Within ML-DFT (r2SCAN), Sn5Sb2As6Pb4O28 (Pc) is found to have a bulk modulus B of 40 GPa. Within ML-DFT (r2SCAN), C1 Co2 Nb4 (Fd-3m) (remark: without LO-TO splitting) is found to have a highest phonon wavenumber at q = 0 (without LO–TO splitting) of 630 cm-1.